C10H13BrN2O4 (space group P2_1, #4); ML-r²SCAN+rVV10; electron band mass: 7.9 m_0
Ge/Si0.34375Ge0.625Sn0.03125 heterojunction grown on AlAs0.8125Sb0.1875(001); ML-HSE06+SOC (remark: this method failed a lab check); valence-band edge of the first layer above that of the second layer: 0.19 eV